ML-r2SCAN on a learned potential's paths predicts that iridium hopping between interstitial positions in hexagonal Ir3Ga (P63/mmc) (path: the easiest) has a migration barrier of 0.82 eV.
ML-HSE06 on a learned potential's paths gives oxygen vacancy migration in cubic yttrium zirconate (Fd-3m) (ion charge: -2, path: the easiest) a migration barrier of 0.62 eV.
ML-HSE06 on a learned potential's paths gives scandium vacancy migration in orthorhombic ScSi3N5 (P212121) (ion charge: 3, path: the easiest) a migration barrier of 2.41 eV.
ML-r2SCAN+rVV10 on a learned potential's paths predicts that Cs migration by the interstitial mechanism in FrCsCdCl4 (P1) (charge: 1, path: the easiest) has a migration barrier of 0.20 eV.
ML-r2SCAN on a learned potential's paths predicts that copper vacancy migration in orthorhombic LaIrCu (Pnma) (path: the easiest) has a migration barrier of 1.14 eV.
ML-r2SCAN+rVV10 on a learned potential's paths gives tin vacancy migration in triclinic Cs2PtSn12 (P-1) (ion charge: -2, path: the easiest) a migration barrier of 0.47 eV.
ML-r2SCAN on a learned potential's paths gives silver vacancy migration in tetragonal AgCuBeSiTe4 (I-4) (ion charge: 1, path: the easiest) a migration barrier of 0.73 eV.
ML-r2SCAN on a learned potential's paths predicts that beryllium hopping between interstitial positions in tetragonal CdBe4Te5 (I-4m2) (ion charge: 2, path: the easiest) has a migration barrier of 0.52 eV.
ML-r2SCAN on a learned potential's paths gives Zr migration by the interstitial mechanism in Zn3ZrO5 (P63/mmc) (charge: 2, path: the easiest) a migration barrier of 1.59 eV.
ML-r2SCAN+U on a learned potential's paths gives oxygen vacancy migration in triclinic Li6Co2O7 (P-1) (ion charge: 2, path: the easiest) a migration barrier of 1.33 eV.
ML-r2SCAN+rVV10 on a learned potential's paths gives tellurium vacancy migration in orthorhombic Mn7AlTe7Se (Pnma) (ion charge: -2, path: the easiest) a migration barrier of 1.04 eV.
ML-r2SCAN on a learned potential's paths predicts that Mg migration by the vacancy mechanism in Mg2Sn (Fm-3m) (charge: 2, path: the easiest) has a migration barrier of 0.54 eV.
ML-HSE06 on a learned potential's paths gives cesium vacancy migration in orthorhombic Cs2RbGaSb2 (Ibam) (ion charge: 3, path: the easiest) a migration barrier of 0.37 eV.
ML-r2SCAN on a learned potential's paths predicts that K migration by the vacancy mechanism in K4Pr2TeSe2S4 (Pmm2) (charge: 1, path: the easiest) has a migration barrier of 0.53 eV.
ML-r2SCAN+rVV10 on a learned potential's paths gives S migration by the interstitial mechanism in BiScS2 (R-3m) (path: the easiest) a migration barrier of 0.52 eV.
ML-HSE06 on a learned potential's paths predicts that calcium hopping between interstitial positions in orthorhombic calcium indate (Pnma) (ion charge: 2, path: the easiest) has a migration barrier of 1.09 eV.